Machine-learning estimates, not calculations

crystal, space group, case, method, result
4H-SiC, P63mc, Cl on C's site next to Sb on C's site, ML-estimated HSE06, binding energy (positive if they attract) (Fermi level at the valence band's top) -1.19 eV
hafnium(IV) oxide, Pca2_1, titanium incorporated on the hafnium sublattice complexed with lithium incorporated on the hafnium sublattice, ML-predicted HSE06, binding energy (positive if they attract) (Li_Hf(-3) + Ti_Hf(0) → Li_Hf–Ti_Hf(-3)) 0.38 eV